Machine-learning estimates, not calculations

4H-SiC [P63mc], 1NN complex of the Pt-on-Si substitution with As occupying one Si site | ML-estimated HSE06 | binding energy (Fermi level at the valence band's top): -0.37 eV